These calculated values have been blurred a little, so none is exact

Compound & Space group & Case & Functional & Remark & Result \\
\hline
InGaZnO4 (indium gallium zinc oxide) & P2/m & Al substitutional on Zn paired with a Li substitutional on Zn, alloy in an ordered configuration & approximate HSE & - & binding energy of the complex (> 0 is attractive) for (Al(Zn)-Li(Zn))^× from Al(Zn)^• + Li(Zn)′ 0.06 eV \\
rhombohedral lanthanum aluminium oxide & R-3c & Ar(i) migration, net charge 0 & approximate r²SCAN & - & energy barrier for three-dimensional migration 1.19 eV \\
HfZrO4 (hafnium zirconate) & Pc & Mg substitutional on Hf paired with a N substitutional on O, alloy in an ordered configuration & approximate HSE & the host may rearrange around Mg_Hf–N_O(0) & acceptor ionization energy (0/1-) 2.43 eV \\
ZnTe (zinc telluride) & F-43m & Cl substitutional on Te paired with interstitial H & approximate HSE & the host may rearrange around Cl_Te–H_i(-2); at or just beyond a band edge in HSE06 & (0/2-) defect level below the bottom of the conduction band -0.38 eV \\
C-type yttrium sesquioxide & - & Al substitutional on Y paired with a N substitutional on O & approximate HSE & - & (2+/0) defect level above the top of the valence band 2.74 eV \\
YF3 & Pnma & Mo migration by the interstitial mechanism, orthorhombic, charge +2, unpaired electrons: 2 & approximate r²SCAN & - & energy barrier for migration along [0 1 0] 1.57 eV \\
monoclinic HfO2 & P21/c & Y on Hf's site next to a vacancy of O & approximate HSE & - & acceptor ionization energy (0/1-) 4.51 eV \\
zinc-blende gallium monophosphide & F-43m & Sb(i) migration, singly negative & approximate r²SCAN & - & energy barrier for three-dimensional migration 1.9 eV \\
bulk 2H-tungsten(IV) selenide & P63/mmc & Ni(i) migration, net charge 0 & approximate r²SCAN & - & E_m in the (0 0 1) plane 1.31 eV \\
β-Si3N4 & P63/m & Mg on Si's site next to interstitial O & approximate HSE & the host may rearrange around Mg_Si–O_i(-4); Mg_Si–O_i(-4) may not be converged; Mg_Si–O_i can rearrange into a lower defect & (2-/4-) defect level above the top of the valence band 3.27 eV \\
InP & F-43m & Mo migration by the interstitial mechanism, zinc-blende, charge +1, unpaired electrons: 5 & approximate HSE & The test that the top is a first-order saddle didn't settle & energy barrier for three-dimensional migration 0.65 eV \\
4H-carborundum & - & As substitutional on Si paired with a missing Si atom & approximate HSE & As_Si–v_Si can rearrange into a lower defect & (1-/2-) defect level above the top of the valence band 2.17 eV \\